Surrogate-model predictions

We ran ML-r2SCAN+rVV10 on hexagonal C(0001) on an α-Cr2O3(0001) substrate (remark: this method failed a lab check: work of separation) and found that its ideal work of separation is 0.5 J/m^2.

We ran ML-r2SCAN+rVV10 on monoclinic TaSb2(20-1) on an orthorhombic HfSi2(010) substrate and found that its ideal work of separation is 2.4 J/m^2.

We ran ML-r2SCAN+rVV10 on Cd(0001) on MoSi2(001) (molybdenum disilicide structure) (remark: this method has passed no lab check, and failed one on pairs that react) and found that its ideal work of separation is 1.5 J/m^2.

When orthorhombic HfSi(001) on a trigonal AgScSe2(10-10) substrate is calculated with ML-r2SCAN+rVV10 (remark: this method failed a lab check: work of separation), the ideal work of separation is 1.5 J/m^2.

When monoclinic MoO2(10-1) on a rhombohedral As(0001) substrate is calculated with ML-r2SCAN+rVV10, the ideal work of separation is 0.4 J/m^2.

We ran ML-r2SCAN+rVV10 on tetragonal Hf2Si(101) on an anti-ThCr2Si2-type Gd2BiO2(103) substrate and found that its ideal work of separation is 2.3 J/m^2.

We ran ML-r2SCAN+rVV10 on Cu3Au-type PaIr3(111) on a cubic ScSb(100) substrate and found that its ideal work of separation is 2.5 J/m^2.

We ran ML-r2SCAN+rVV10 on the interface between Tl(0001) and TiO2-terminated cubic perovskite-type BaTiO3(001) (remark: this method failed a lab check: a work of adhesion's change between two substrates) and found that its ideal work of separation is 0.7 J/m^2.

We ran ML-r2SCAN+rVV10 on hexagonal NbN(10-10) on a cubic GaP(100) substrate (remark: this method failed a lab check: work of separation) and found that its ideal work of separation is 1.3 J/m^2.

We ran ML-r2SCAN+rVV10 on P63mc CdSe(10-10) on Ibam Ba2ZnAs2(010) and found that its ideal work of separation is 0.8 J/m^2.

When tetragonal AlInP2(100) [zincblende (110)] on a PbFCl-type CaHBr(001) substrate is calculated with ML-r2SCAN+rVV10, the ideal work of separation is 0.3 J/m^2.

When α-W(110) on an orthorhombic BaPbO3(121) substrate is calculated with ML-r2SCAN+rVV10 (remark: this method failed a lab check: work of separation), the ideal work of separation is 4.1 J/m^2.

We ran ML-r2SCAN+rVV10 on Pt(001) on NiSi(210) (MnP structure) (remark: this method has passed no lab check, and failed one on pairs that react) and found that its ideal work of separation is 4.2 J/m^2.

When fcc Cu(100) on an anti-ThCr2Si2-type Gd2BiO2(103) substrate is calculated with ML-r2SCAN+rVV10, the ideal work of separation is 1.5 J/m^2.

We ran ML-r2SCAN+rVV10 on trigonal Si3N4(10-10) on a monoclinic SrGa4O7(001) substrate and found that its ideal work of separation is 2.2 J/m^2.

When the interface between W(110) and orthorhombic perovskite-type CaTiO3(100) is calculated with ML-r2SCAN+rVV10 (remark: this method failed a lab check: a work of adhesion's change between two substrates), the ideal work of separation is 2 J/m^2.

When cubic ScPt3(111) on a hexagonal Al5C3N(0001) substrate is calculated with ML-r2SCAN+rVV10 (remark: this method failed a lab check: work of separation), the ideal work of separation is 2 J/m^2.

We ran ML-r2SCAN+rVV10 on fcc Rh(100) on a cubic GaN(110) substrate (remark: this method failed a lab check: work of separation) and found that its ideal work of separation is 2.9 J/m^2.

When Pnnm CuSe2(101) on P4/nmm NdOBr(001) is calculated with ML-r2SCAN+rVV10 (remark: this method failed a lab check: work of separation), the ideal work of separation is 0.2 J/m^2.

We ran ML-r2SCAN+rVV10 on cubic La(111) on an α-Cr2O3(0001) substrate (remark: this method failed a lab check: work of separation) and found that its ideal work of separation is 3.1 J/m^2.

When hexagonal Dy(0001) on an orthorhombic BaAg2(112) substrate is calculated with ML-r2SCAN+rVV10, the ideal work of separation is 1.8 J/m^2.

When hexagonal CdS(11-20) on a cubic PbSe(111) substrate is calculated with ML-r2SCAN+rVV10, the ideal work of separation is 0.5 J/m^2.

We ran ML-r2SCAN+rVV10 on tetragonal TaP(001) on a face-centered cubic Ni(110) substrate and found that its ideal work of separation is 4.9 J/m^2.

When cubic TaC(100) on a cubic PtSn2(110) substrate is calculated with ML-r2SCAN+rVV10, the ideal work of separation is 1.3 J/m^2.

When tetragonal TaO2(110) on an orthorhombic IrSi(011) substrate is calculated with ML-r2SCAN+rVV10, the ideal work of separation is 1.7 J/m^2.

We ran ML-r2SCAN+rVV10 on face-centered cubic Ag(111) on a rhombohedral BiFeO3(11-20) substrate (remark: this method failed a lab check: work of separation) and found that its ideal work of separation is 0.9 J/m^2.

When the interface between Au(111) and rock salt-type ZrC(110) is calculated with ML-r2SCAN+rVV10 (remark: this method has passed no lab check, and failed one on pairs that react), the ideal work of separation is 3 J/m^2.

When Im-3m Ir3Ge7(100) on I4/mmm Ca4P2O(001) is calculated with ML-r2SCAN+rVV10 (remark: this method failed a lab check: work of separation), the ideal work of separation is 1.4 J/m^2.

We ran ML-r2SCAN+rVV10 on Pm-3m TlBr(110) on R-3c IrF3(01-12) and found that its ideal work of separation is 1.2 J/m^2.

We ran ML-r2SCAN+rVV10 on B2 TbMg(110) on a cubic RbCl(110) substrate (remark: this method failed a lab check: work of separation) and found that its ideal work of separation is 0.5 J/m^2.

When fcc Cu(111) on a hexagonal MgB2(10-11) substrate is calculated with ML-r2SCAN+rVV10, the ideal work of separation is 2.9 J/m^2.

We ran ML-r2SCAN+rVV10 on Fm-3m TiN(100) on Cmcm Pd3Te2(110) and found that its ideal work of separation is 1.3 J/m^2.